* amorphous As$_{22}$Ga$_{13}$Si$_9$Te$_{56}$: an ML model of a learned potential density (d) 4.97 g cm⁻³